formula, space group, system, theory, surface energy [J/m2]
VCoGe, Pnma, (210) surface, ML-r²SCAN, 1.9
Na3LiP2O7(110) surface, C2221, -, ML-r²SCAN, 0.5
NbIr3Au2, P-3m1, (0001) surface, ML-r²SCAN, 0.9
MgZnSc6Ti8N16(101) surface, Pmm2, -, ML-r²SCAN, 1.4